Estimated by a model fitted to DFT

ML-HSE06 run on fluorite CaF2, complex of substitutional Sc on the Ca sublattice and W in place of one Ca atom finished: complex binding energy for total charge +3 = -0.54 eV